Learned estimates of DFT results for possibly hypothetical materials (not calculations)

LiAsO2 (space group C2) by ML-r²SCAN => hole mass 2.25 m_e